Neural-network predictions for materials that may not exist (not first-principles results).

1. CuYTeS in Pnma: ML-r2SCAN+rVV10 valence-band hole effective mass 0.55 m_0
2. HfZnBr6 in P-31c: ML-r2SCAN+rVV10 valence-band hole effective mass 2.98 m_0
3. Mn3MgGe4H9O3 in P2/m: ML-r2SCAN+U valence-band hole effective mass 1.33 m_0
4. FrCl5 in C2/m: ML-r2SCAN+rVV10 valence-band hole effective mass 2.31 m_0
5. Cs2RbTlF4 in P2/m: ML-r²SCAN valence-band hole effective mass 2.66 m_0
6. Ag3NaGe2F12 in P21/c: ML-r²SCAN valence-band hole effective mass 22.9 m_0
7. TaPrSbClO6 in R32: ML-r²SCAN valence-band hole effective mass 4.0 m_0
8. SiF4 in P-1: ML-r2SCAN+rVV10 valence-band hole effective mass 12.8 m_0
9. BiFeS3 in Ama2: ML-r2SCAN+rVV10 valence-band hole effective mass 1.64 m_0
10. Rb6B3Br11Cl in P42nm: ML-r2SCAN+rVV10 valence-band hole effective mass 12.8 m_0
11. Be2Ga2SnO7 in P63mc: ML-r²SCAN valence-band hole effective mass 3.3 m_0
12. NpMg5P5 in C2/m: ML-r²SCAN valence-band hole effective mass 1.27 m_0
13. AlSr2SbSe5 in Cmc21: ML-r2SCAN+rVV10 valence-band hole effective mass 0.69 m_0
14. MgCu2Se2 in P-3m1: ML-r²SCAN valence-band hole effective mass 0.76 m_0
15. Mg3Na2F8 in P-1: ML-r2SCAN+U valence-band hole effective mass 15.1 m_0
16. Tl2SrBe2F8 in C2: ML-r2SCAN+rVV10 valence-band hole effective mass 3.5 m_0
17. Ni2SrGeSe2S2 in P3121, carriers: holes: ML-HSE06 with spin-orbit coupling where it matters, averaged at 300 K, over all directions ⟨mh*⟩ (HSE06) 1.81 m_0
18. H2Si2O3 in P321, carriers: holes: ML-HSE06 with spin-orbit coupling where it matters, averaged at 300 K, over all directions ⟨mh*⟩ (HSE06) 4.8 m_0
19. CsYTe2As2Se5S3 in C2: ML-r2SCAN+rVV10 valence-band hole effective mass 1.15 m_0
20. CdSr2O3 in C2: ML-r²SCAN valence-band hole effective mass 2.42 m_0
21. C20Cs16F8Hg4O4 in P-1: ML-r2SCAN+rVV10 valence-band hole effective mass 4.1 m_0
22. C9H16B9CoP2 in P-1: ML-r²SCAN valence-band hole effective mass 10.2 m_0
23. Ga2BeLa2O7 in P-421m, carriers: holes: ML-HSE06 with spin-orbit coupling where it matters, averaged at 300 K, over all directions ⟨mh*⟩ (HSE06) 4.9 m_0
24. Cs2AsS5 in P-1: ML-r2SCAN+rVV10 valence-band hole effective mass 3.18 m_0
25. In2KRb3I6 in C2/m: ML-r2SCAN+rVV10 valence-band hole effective mass 5.0 m_0
26. Y2Zr3Se9S in P1: ML-r²SCAN valence-band hole effective mass 0.59 m_0
27. Tl2In2Ni2Br3Cl9 in P3: ML-r2SCAN+U+rVV10 valence-band hole effective mass 4.3 m_0
28. Cr3GaMg2S8 in R-3m: ML-r2SCAN+rVV10 valence-band hole effective mass 2.84 m_0
29. NaCdCl3 in C2/c: ML-r2SCAN+rVV10 valence-band hole effective mass 3.8 m_0
30. Hf6Ba2O11N2 in P-42m: ML-r²SCAN valence-band hole effective mass 3.9 m_0
31. RhSr4SbO8 in Cmmm: ML-r²SCAN valence-band hole effective mass 2.40 m_0
32. C13H11IO4 in P-1: ML-r2SCAN+rVV10 valence-band hole effective mass 6.8 m_0